However they are worded, all statements below give machine-learned estimates of the named method's results, not calculations or measurements. Some random noise has been added.

We consider Ta at an interstitial site with a single Li interstitial as its nearest neighbour in germanium (remark: all defects neutral), for which the surrogate HSE06 defect-pair binding energy is about 1.0 eV.
The surrogate HSE06 result for the total binding energy of a single S4V defect in silicon (remark: all defects neutral) is about 10.82 eV.
Method: surrogate HSE06; property: defect-pair binding energy (all species neutral, positive for attraction); structure: Al substituting for Ge immediately neighbouring C occupying one Si site in SiGe; value: about 0.33 eV.
For the binding energy (drop in energy from two distant neutral defects to one neutral pair) of an extra Pt atom between lattice sites paired with O occupying one Ge site at nearest-neighbour distance in SiGe, surrogate HSE06 yields 2.2 eV.
For the first-neighbour pair formed by W at an interstitial site and Li at an interstitial site in Si (Fd-3m), the pair binding energy (energy of the isolated neutral defects minus that of the neutral pair) at the surrogate HSE06 level of theory is 0.5 eV.
Evaluating the incremental interstitial binding energy for the defect in silicon made by adding interstitial Cu to the vacancy-centred AlV cluster (remark: all defects neutral) with surrogate HSE06 gives about 3.19 eV.
System: Mg on a host lattice site adjacent to the Ag interstitial in Ge; functional: surrogate HSE06; association energy (energy released on pairing, with all species neutral): 2.0 eV.
The surrogate HSE06 neutral-pair binding energy (positive when the pair is more stable than its separate neutral parts) for interstitial C immediately neighbouring substitutional vanadium on the Si site in SiGe (F-43m) is 2.3 eV.
With surrogate HSE06, the neutral-state binding energy for a single Pd atom replacing Ge in the first coordination shell of Hf substituting for Si in SiGe (F-43m) is about 1.6 eV.
The short answer is that the surrogate HSE06 incremental interstitial binding energy for silicon containing interstitial Mo attached to the Sb2V complex (remark: all defects neutral) is 2.55 eV.
Checked the surrogate HSE06 stepwise interstitial binding energy for the complex formed when an extra H atom between lattice sites joins a monovacancy with two Mg substituted in its first shell in Si (Fd-3m) (remark: all defects neutral) and got 2.1 eV.
Applied to a cluster of two Sn and two Ga substituted next to a vacancy in germanium, surrogate HSE06 gives the total neutral-cluster binding energy as 2.53 eV.
When an extra Cr atom between lattice sites next to substitutional O on the Si site in silicon is treated with surrogate HSE06, the binding energy (drop in energy from two distant neutral defects to one neutral pair) is about 1.82 eV.
For a vacant site bordered by two Ga and two In in substitutional positions in Ge (Fd-3m) (remark: all defects neutral), the surrogate HSE06 total binding energy is 3.1 eV.
For a complex of one Nb atom in an interstitial position and a substitutional N atom at nearest-neighbour separation in Si (Fd-3m), the binding energy (energy released when two neutral defects form a neutral pair) at the surrogate HSE06 level of theory is about 2.24 eV.
Q: What is the surrogate HSE06 binding energy (cost of moving the two defects far apart, all species neutral) for a single Si vacancy directly beside the Ru_Ge substitutional defect in SiGe, ordered as zinc blende (the real alloy is random)? A: 1.69 eV.
Based on surrogate HSE06, the pair binding energy (neutral charge states, negative if unbound) for a single Pt atom replacing Ge with substitutional P on the Ge site as its nearest neighbour in germanium is estimated at 1.7 eV.
